Compound & Space group & Case & Method & Remark & Result \\
\hline
Cd3Al14O24 & Cm & Cd vacancy, in the growth that favours it most & ML-r2SCAN with HSE06 band edges & further charges may be stable & midgap formation energy 1.24 eV \\
Ba$_2$Pt$_4$InSb$_3$ & Pmc2$_1$, orthorhombic & - & ML-r²SCAN & - & elastic shear modulus 26.8 GPa \\
SrScGa$_3$O$_7$ & Cmm2, orthorhombic & - & ML-r2SCAN, quasi-harmonic to first order & - & r2SCAN-calculated average linear thermal expansivity at room temperature 6.9 10⁻⁶/K \\
amorphous Si66Sc34 oxynitride with 18% N & - & - & ML-r²SCAN & a learned potential made the glass & predicted band gap E$_g$ including band-tail states 3.41 eV \\
Ca$_2$TiS$_4$ & P4/n, tetragonal & Cl at the S position, in the growth regime where the defect forms most readily & ML-r2SCAN+rVV10 with HSE06 band edges & further charges may be stable & midgap formation energy 0.38 eV \\
Lu$_3$SCl$_7$ & P3m1, trigonal & (11-20) slab & ML-r2SCAN+rVV10 & - & ionization potential 7.16 eV \\
Pd$_5$GaAs & R3m, rhombohedral & - & ML-r²SCAN & - & bulk resistivity at room temperature 21.0 μΩ·cm \\
TaMoN contact to GaAs(110) & - & - & ML-r²SCAN & - & interfacial energy σ 0.58 J/m² \\
La2Sb on ZnO(000-1) & - & - & ML-r²SCAN & - & interfacial energy σ -4.70 J/m² \\
Bi3Ni on amorphous Al2O3 & - & - & ML-r²SCAN & a learned potential made the glass & ideal work of separation with unrelaxed surfaces 0.16 J/m² \\
non-crystalline In–Cu–Sb–S (53 at.% In, 6 at.% Cu, 27 at.% Sb and 14 at.% S) & - & - & ML-r2SCAN with HSE06's shift & a learned potential made the glass; this method failed a lab check & predicted Tauc gap energy E$_T$ 0.30 eV \\
non-crystalline In–Ge–Se (16 at.% In, 18 at.% Ge and 66 at.% Se) & - & - & ML-r2SCAN+rVV10 & a learned potential made the glass & density 4.73 g/cc \\